ML-r²SCAN, from the Fermi surface gives SnP [P-3m1] a mean plasma frequency of 1.25 eV.

ML-r²SCAN+rVV10 gives Ta₄AlC₃(0001) on a CuGaSe₂(101) substrate (remark: this method failed a lab check) a work of separation of 2.49 J/m².

ML-r²SCAN+rVV10 predicts that amorphous Ge35Ga9Te29S27 (remark: a learned potential made the glass) has a Young's modulus of 29.6 GPa.

ML-r²SCAN with HSE06 band edges gives Sb on N's site in Be2ZnN2 [I4/mmm] (remark: further charges may be stable) a transition level above valence band (0/-1) of 2.33 eV.

ML-DFT-r2SCAN predicts that the B₄Fe (001) surface [#71] has a work function of 5.45 eV.

ML-DD-RSH-CAM gives a carbon-on-sulfur substitution (C_{S}) in NbS₃ [#14] (remark: further charges may be stable) a transition level above valence band (0/-1) of 1.08 eV.

ML-r²SCAN+D3 gives amorphous Ge₂₈As₁₀Te₅₂Se₁₀ (remark: a learned potential made the glass) a formation energy of 0.04 eV/atom.

ML-DFT-r2SCAN predicts that Al₃As₄La₂Pt [#115] has a plasma frequency of 4.15 eV.

ML-r²SCAN+rVV10 with HSE06 band edges predicts that Nb(100) deposited on TiPtGe(110) (remark: this method failed a lab check) has an electron barrier of 0.96 eV.

ML-r²SCAN+rVV10 with HSE06 band edges predicts that Pna21 BiInO3(100) on P4mm PbTiO3(100) has a valence offset (film less substrate) of -0.49 eV.

ML-DFT-r2SCAN predicts that InGaSe2S [Cmc21] has an electronic permittivity of 6.86.

ML-r²SCAN+rVV10 gives a V(110) coating on C54-structured TiSi₂(001) (remark: this method failed a lab check) a work of separation of 4.70 J/m².